Calculated results with some random noise added

approximate HSE predicts that the Ga_Al-Ca_Al complex in wurtzite aluminum nitride in #186 has a transition level above valence band (+1/0) of -0.21 eV.
approximate HSE gives S on O's site next to interstitial O in monoclinic HfO2 in P21/c (remark: S_O–O_i(+6) has rearranged away from the named sites; S_O–O_i(+6) may not be converged; the host may rearrange around S_O(+6); S_O(+6) may not be converged) a binding energy (positive if they attract) (S_O(+6) + O_i(0) → S_O–O_i(+6)) of 3.14 eV.
approximate HSE predicts that the V_O-N_O complex in monoclinic HfZrO₄ (HZO) in #7 (ordered alloy structure) (remark: a level of N_O–v_O may be missing) has a transition level above valence band (0/-1) of 4.32 eV.
approximate HSE predicts that vacancy-assisted diffusion of substitutional Ge on Zr sites in monoclinic ZrO₂ (zirconia) in #14 (monoclinic, -4 charge state) has a migration barrier (along [0 0 1]) of 3.39 eV.
approximate HSE predicts that the Oᵢ-Ge_Al complex in alpha-alumina has a binding energy (positive if they attract) (between neutral defects) of 1.74 eV.
approximate HSE predicts that the Fe_Ga-C_N complex in wurtzite gallium nitride in #186 has a transition level above valence band (0/-1) of 1.95 eV.
approximate HSE predicts that the Kᵢ-Mg_Si complex in α-quartz silica has a binding energy (positive if they attract) (Mg_Si(-1) + K_i(+1) → Mg_Si–K_i(0)) of 1.92 eV.
approximate HSE predicts that P on Si's site next to Ti on Si's site in beta-Si3N4 in P63/m has a binding energy (positive if they attract) (Fermi level at mid-gap) of 0.43 eV.
approximate HSE predicts that Al on Mg's site next to Ti on Mg's site in MgO in Fm-3m has a binding energy (positive if they attract) (Al_Mg(+1) + Ti_Mg(0) + e⁻ → Al_Mg–Ti_Mg(0)) of 0.29 eV.
approximate HSE gives a complex of a vanadium-on-Si substitution and a P-on-C substitution in 4H-silicon carbide a transition level below conduction band (+2/+1) of 2.65 eV.
approximate r²SCAN predicts that N migration by the vacancy mechanism in TiC in Fm-3m (rock-salt, on C's site, paired with a vacancy of C) has a migration barrier (in all three dimensions) of 4.25 eV.
approximate HSE predicts that the F_O-Cl_O complex in β-gallium oxide in #12 has a binding energy (positive if they attract) (Fermi level at mid-gap) of -0.27 eV.